{"formula": "trigonal TlCaYCl₆", "sg": "P-31c, no. 163", "xc": "ML-r²SCAN+rVV10", "r2SCAN-BTE orientationally averaged lattice thermal conductivity at 300 K in the isotopically pure limit [W m⁻¹ K⁻¹]": 0.59}
{"formula": "a-Si–Na–P–Ba–O (22.5 at.% Si, 11.5 at.% Na, 2.8 at.% P, 2.8 at.% Ba and 60.5 at.% O)", "xc": "ML-DFT-r2SCAN", "remark": "a learned potential made the glass", "low-frequency dielectric constant": 5.89}
{"formula": "trigonal MnPaCl₆", "sg": "P-31m, no. 162", "case": "(10-11) surface plane, from the bulk band edges", "xc": "ML-DFT-HSE06", "ionization potential (IP) [eV]": 6.61}
{"formula": "a-Si–Sc–O (19.5 at.% Si, 16.6 at.% Sc and 63.9 at.% O)", "xc": "ML-DFT-r2SCAN", "remark": "a learned potential made the glass", "predicted electronic band gap taking tail states into account [eV]": 4.30}
{"formula": "amorphous Se61La31In4Al4 oxide", "xc": "ML-r²SCAN+rVV10", "remark": "a learned potential made the glass", "density ρ [g/cc]": 4.82}
{"formula": "Mg2Ge3O8", "sg": "P4mm", "xc": "ML-r²SCAN+U", "formation energy from the elements [eV per atom]": -2.21}
{"formula": "orthorhombic BaY₃F₁₁", "sg": "Pmma, no. 51", "xc": "ML-DFT-r2SCAN", "CBM effective mass [mₑ]": 1.40}
{"formula": "P-3m1 SrZn2P2(0001) on Pnma CaSnO3(010)", "xc": "ML-r²SCAN+rVV10", "remark": "this method failed a lab check", "work of separation [J m-2]": 1.39}